Surrogate-model predictions

We ran ML-r²SCAN+rVV10 on cubic Na (110) on a cubic LaSe (100) substrate and found that its work of separation is 0.42 J/m². We ran ML-r²SCAN+rVV10 on R-3 Pd20Te7(01-12) on Fm-3m Rb2Se(110) (remark: this method failed a lab check: work of separation) and found that its work of separation is 0.93 J/m². When B-ended Ta2B (001) with an Ir (001) overlayer is calculated with ML-r²SCAN+rVV10 (remark: this method has passed no lab check, and failed one on pairs that react), the work of separation is 5.96 J/m². We ran ML-r²SCAN+rVV10 on cubic HfC (100) on a rhombohedral PdCoO2 (0001) substrate and found that its work of separation is 3.88 J/m². When rhombohedral SnSb2Te4 (0001) on a hexagonal CdSe (0001)A substrate is calculated with ML-r²SCAN+rVV10, the work of separation is 0.2 J/m². When Cmc21 WP2(010) on Pbam Ca2SnO4(101) is calculated with ML-r²SCAN+rVV10 (remark: this method failed a lab check: work of separation), the work of separation is 1.05 J/m². When Fd-3m ZrMo2(111) on I4/mcm Zr2Ni(110) is calculated with ML-r²SCAN+rVV10, the work of separation is 5.38 J/m². When cubic Cu (100) on a cubic LaCd (110) substrate is calculated with ML-r²SCAN+rVV10, the work of separation is 2.42 J/m². We ran ML-r²SCAN+rVV10 on orthorhombic CaBr2 (010) on a cubic AlP (110) substrate and found that its work of separation is 0.43 J/m². We ran ML-r²SCAN+rVV10 on hexagonal NbB2 (10-11) on an orthorhombic CrB4 (100) substrate and found that its work of separation is 3.95 J/m². When rhombohedral GeTe (11-20) on a cubic BaZrO3 (110) substrate is calculated with ML-r²SCAN+rVV10, the work of separation is 1.01 J/m². We ran ML-r²SCAN+rVV10 on cubic Cu (100) on a tetragonal TlInSe2 (100) substrate (remark: this method failed a lab check: work of separation) and found that its work of separation is 1.15 J/m². We ran ML-r²SCAN+rVV10 on rhombohedral BiFeO3 (11-20) on a monoclinic XeF4 (10-2) substrate and found that its work of separation is 1.14 J/m². When P4/nmm InBi(001) on Pbcn V2C(110) is calculated with ML-r²SCAN+rVV10, the work of separation is 2.91 J/m². When rhombohedral NaTmS2 (10-14) on a tetragonal AgLaOS (001) substrate is calculated with ML-r²SCAN+rVV10, the work of separation is 1.22 J/m². When cubic Ca (100) on a tetragonal Na2HgO2 (001) substrate is calculated with ML-r²SCAN+rVV10 (remark: this method failed a lab check: work of separation), the work of separation is 0.94 J/m². We ran ML-r²SCAN+rVV10 on orthorhombic Pt2Ge3 (001) on a cubic Co2FeAl (111) substrate and found that its work of separation is 3.64 J/m². When rhombohedral Ni3Se2 (01-12) on a monoclinic As2S3 (010) substrate is calculated with ML-r²SCAN+rVV10 (remark: this method failed a lab check: work of separation), the work of separation is 0.42 J/m². We ran ML-r²SCAN+rVV10 on tetragonal TiAl (101) on a cubic Nb3Ge (111) substrate and found that its work of separation is 3.35 J/m². When rhombohedral NaHoS2 (10-14) on an orthorhombic InGaN2 (100) [wurtzite (11-20)] substrate is calculated with ML-r²SCAN+rVV10, the work of separation is 1.51 J/m². When cubic Rh (100) on an orthorhombic PtSi (100) substrate is calculated with ML-r²SCAN+rVV10, the work of separation is 4.31 J/m². We ran ML-r²SCAN+rVV10 on I4/m Ta4N5(001) on I-43d Cu15Si4(100) and found that its work of separation is 2.06 J/m². When cubic Rh (110) on a rhombohedral TiNb3O6 (10-11) substrate is calculated with ML-r²SCAN+rVV10 (remark: this method failed a lab check: work of separation), the work of separation is 1.8 J/m². When cubic Li (110) on a cubic Rb2TeCl6 (100) substrate is calculated with ML-r²SCAN+rVV10 (remark: this method failed a lab check: work of separation), the work of separation is 1.24 J/m².